Estimates only: a machine-learned model predicted what each named method would give, and no value below is a calculation or measurement. Some random noise has been added.

Within the ML-HSE06 approximation, the binding energy (separated minus paired, all defects neutral) for one Ta atom in an interstitial position directly beside Li on the In sublattice in In0.5Ga0.5As, with In and Ga in alternate (001) planes (the real alloy is mostly random) takes the value 1.7 eV.
Entry for a single Ta interstitial at an interface site in the Y/Si(111) stack (remark: an idealized interface): ML-r2SCAN best-site segregation energy = -1.38 eV.
The entry for the first-neighbour pair formed by one O atom in place of a host Si atom and the F interstitial in SiGe, ordered as zinc blende (the real alloy is random) records the ML-HSE06 defect binding energy (pair and separate parts all uncharged, positive means bound) as 1.8 eV.
When SiGe, ordered as zinc blende (the real alloy is random) with a single Au interstitial sitting right next to one Pd atom in place of a host Ge atom is treated with ML-HSE06, the defect-pair binding energy (all species neutral, positive for attraction) is 2.1 eV.
Q: What is the ML-HSE06 pair binding energy for an interstitial Hf atom with interstitial Zn as its nearest neighbour in SiGe, ordered as zinc blende (the real alloy is random) (remark: all defects neutral)? A: about 1.22 eV.
ML-HSE06 binding energy (energy released when two neutral defects form a neutral pair) for an extra F atom between lattice sites with substitutional C on the In site as its nearest neighbour in InP (F-43m): about 1.1 eV.
Turning to one Zr atom in an interstitial position as a nearest neighbour of F occupying one P site in zinc-blende GaP, the ML-HSE06 pair binding energy (neutral charge states, negative if unbound) amounts to about 1.7 eV.
With ML-HSE06, the sequential binding energy (energy with which the preformed neutral cluster holds one further neutral interstitial) for the Ta interstitial added to a vacancy with one Zn on neighbouring lattice sites in Ge is 3.23 eV.
The predicted total binding energy (neutral cluster relative to all its separate neutral parts, positive if bound) for a single InAs3V defect in Si, using ML-HSE06, is 7.0 eV.
The ML-r2SCAN+rVV10 number for the relaxed work of separation (cost per unit area of detaching the film, with the impurity on the more favourable face) of Al3Sc(111)/Ti-ended aluminium diboride-type TiB2(0001) with 4.9 atoms of F per square nanometre between film and substrate (remark: this method has passed no lab check, and failed one on pairs that react) is 1.7 J/m².
The ML-HSE06 prediction for the pairing energy (isolated neutral defects minus neutral pair, positive if bound) of substitutional Ni on the Si site with an interstitial Fe atom as its nearest neighbour in SiGe, ordered as zinc blende (the real alloy is random) is about 1.53 eV.
For the Rh(111)/antifluorite-type Li2O(111) interface after the addition of F impurities at 1.2e15 cm⁻² (remark: this method failed a lab check: a work of adhesion's change between two substrates), the relaxed work of separation at the ML-r2SCAN+rVV10 level of theory is 0.6 J/m².
Using ML-HSE06, we find that the binding energy (separated minus paired, all defects neutral) for the nearest-neighbour configuration of the C_O substitutional defect and substitutional Bi on the O site in HfO2 (P21/c) is about 2.0 eV.
